Estimated by a model fitted to DFT

Crystal & Method & Remark & Work of separation [J/m²] \\
\hline
FePt(001) with a LiZn(100) overlayer & estimated r²SCAN+rVV10 & - & 3.26 \\
Cmcm NiB(111) on I4/mmm OsAl2(001) & estimated r²SCAN+rVV10 & this method failed a lab check: work of separation & 2.85 \\